Calculated results with some random noise added

monoclinic HfO2 (P21/c), La on Hf's site next to interstitial Li; approximate HSE06 (remark: some electrons of La_Hf–Li_i(-1) may be the host's own); (0/−) thermodynamic transition level below the conduction band edge 0.22 eV